Machine-learning estimates, not calculations

{"formula": "Cmcm BaZnOS(010) covered by Pm-3m LaPd3(110)", "xc": "surrogate r²SCAN+rVV10", "remark": "this method failed a lab check: work of separation", "ideal work of separation (W_sep) [J/m2]": 1.22}
{"formula": "C2/c Cu6Sn5(100) on Pm-3m LaPb3(100)", "xc": "surrogate r²SCAN+rVV10", "ideal work of separation (W_sep) [J/m2]": 1.55}
{"formula": "C2/m TaAs2(20-1) covered by P63/mmc Co(0001)", "xc": "surrogate r²SCAN+rVV10", "ideal work of separation (W_sep) [J/m2]": 2.98}
{"formula": "NiAl(110) on ZrO2(110) (polar orthorhombic hafnia structure)", "xc": "surrogate r²SCAN+rVV10", "remark": "this method failed a lab check: a work of adhesion's change between two substrates", "separation work [J/m2]": 1.65}
{"formula": "P-3m1 Rb2PtC2(10-10) covered by R-3m Al4C3(0001)", "xc": "surrogate r²SCAN+rVV10", "ideal work of separation (W_sep) [J/m2]": 0.33}
{"formula": "RuAl(110)/CaTiO3(100) stack", "xc": "surrogate r²SCAN+rVV10", "remark": "this method failed a lab check: a work of adhesion's change between two substrates", "separation work [J/m2]": 1.5}
{"formula": "R-3m Sb2Te3(0001) covered by Cmcm ZrSi2(001)", "xc": "surrogate r²SCAN+rVV10", "remark": "this method failed a lab check: work of separation", "ideal work of separation (W_sep) [J/m2]": 0.67}
{"formula": "I4/mcm Zr2Si(101) on P63/mmc Re(10-11)", "xc": "surrogate r²SCAN+rVV10", "ideal work of separation (W_sep) [J/m2]": 5.18}